# Values estimated by a neural network for known or invented materials

compound; space group; theory; magnon band width [meV]
KAgMnSe2; C2/m; ML-r²SCAN; 42
HfMnWO6; C2; ML-r²SCAN+U; 1.6